Properties predicted by machine learning for known or invented materials

ML-r2SCAN meta-GGA predicts that Al$_{2}$In$_{6}$B in Fm-3m has a plasma frequency of 7.1 eV.
ML-r2SCAN meta-GGA predicts that the Al_O + O_Al antisite pair in Al$_{3}$ON$_{4}$ in Pm-3m (charge: 0) has an energy to exchange two nearby atoms of 8.3 eV.